Machine-learning estimates, not calculations

| formula | functional | remark | result |
|---|---|---|---|
| ZrSi (111)/MgAl₂Se₄ (0001) stack | ML-predicted r2SCAN+rVV10 | this method failed a lab check: work of separation | work of separation per unit area 0.42 J m-2 |
| Hf (101̄0)/Ni₂B (101) stack | ML-predicted r2SCAN+rVV10 | - | work of separation per unit area 5.06 J m-2 |
| Ta₂GaC (0001)/Sb₂Te₃ (0001) stack | ML-predicted r2SCAN+rVV10 | this method failed a lab check: work of separation | work of separation per unit area 2.26 J m-2 |
| I4/mmm Pt2Si(101) on Pm-3m SrTiO3(110) | ML-predicted r2SCAN+rVV10 | this method failed a lab check: work of separation | work of separation per unit area 1 J m-2 |
| TiAl₃ (112)/YScO₃ (110) stack | ML-predicted r2SCAN+rVV10 | this method failed a lab check: work of separation | work of separation per unit area 1.65 J m-2 |
| Sb₂O₃ (100) (valentinite type)–CoAl (110) interface | ML-predicted r2SCAN+rVV10 | this method failed a lab check: a work of adhesion's change between two substrates | interface separation energy 0.69 J m-2 |
| InTe (110)/RbSmO₂ (0001) stack | ML-predicted r2SCAN+rVV10 | this method failed a lab check: work of separation | work of separation per unit area 0.38 J m-2 |
| VFeSb (100)/Pb₂ZrTiO₆ (110) [perovskite (100)] stack | ML-predicted r2SCAN+rVV10 | - | work of separation per unit area 1.59 J m-2 |
| ZrSi₂ (021)/Bi₃Se₄ (0001) stack | ML-predicted r2SCAN+rVV10 | - | work of separation per unit area 1.25 J m-2 |
| TiRu (111)/Ba₂HfS₄ (101) stack | ML-predicted r2SCAN+rVV10 | this method failed a lab check: work of separation | work of separation per unit area 2.35 J m-2 |
| Fm-3m NiSi2(111) on C2/m In2Ge2O7(010) | ML-predicted r2SCAN+rVV10 | this method failed a lab check: work of separation | work of separation per unit area 1.96 J m-2 |
| ScB₁₂ (100)/Gd₂Ti₂O₇ (100) stack | ML-predicted r2SCAN+rVV10 | this method failed a lab check: work of separation | work of separation per unit area 1.78 J m-2 |